Au(111) on BAs(110) (zinc blende structure) / ML-r²SCAN+rVV10 with HSE06 band edges / n-type Schottky barrier 1.46 eV
nickel(001) in contact with zinc oxide (11−20) / ML-r²SCAN+rVV10 with HSE06 band edges / n-type Schottky barrier 0.16 eV
Cu₃Au(111) in contact with α-cristobalite-type silica(101) / ML-r²SCAN+rVV10 with HSE06 band edges / n-type Schottky barrier 4.01 eV
CuZn(110) in contact with rutile-type titanium dioxide (100) / ML-r²SCAN+rVV10 with HSE06 band edges / n-type Schottky barrier 0.29 eV
RuAl(110) on YOF(0001) (rhombohedral oxyfluoride structure) / ML-r²SCAN+rVV10 with HSE06 band edges / n-type Schottky barrier 3.03 eV
nickel(001) in contact with calcium fluoride (111) / ML-r²SCAN+rVV10 with HSE06 band edges / n-type Schottky barrier 3.67 eV
cobalt aluminide (110) in contact with corundum-type gallium oxide (0001) / ML-r²SCAN+rVV10 with HSE06 band edges / n-type Schottky barrier 1.12 eV
niobium(110) in contact with corundum-type indium oxide (11−20) / ML-r²SCAN+rVV10 with HSE06 band edges / n-type Schottky barrier -0.74 eV
NiAl(110) on LaOCl(001) (matlockite structure) / ML-r²SCAN+rVV10 with HSE06 band edges / n-type Schottky barrier 2.30 eV
copper(111) in contact with lanthanum oxyorthosilicate (−101) / ML-r²SCAN+rVV10 with HSE06 band edges / n-type Schottky barrier 2.84 eV
nickel monoaluminide (110) in contact with lead(II) oxide (001) / ML-r²SCAN+rVV10 with HSE06 band edges / n-type Schottky barrier 0.83 eV
Ca(001) on CaMoO4(112) (scheelite structure) / ML-r²SCAN+rVV10 with HSE06 band edges / n-type Schottky barrier 0.37 eV
ruthenium aluminide (110) in contact with Sr-ended strontium hafnate (101) / ML-r²SCAN+rVV10 with HSE06 band edges / n-type Schottky barrier 2.39 eV
Sn(100) on MgF2(110) (rutile structure) / ML-r²SCAN+rVV10 with HSE06 band edges / n-type Schottky barrier 2.65 eV
NiAl(110) on Sc2O3(110) (bixbyite structure) / ML-r²SCAN+rVV10 with HSE06 band edges / n-type Schottky barrier 2.03 eV
cobalt(0001) in contact with potassium magnesium fluoride (110) / ML-r²SCAN+rVV10 with HSE06 band edges / n-type Schottky barrier 3.45 eV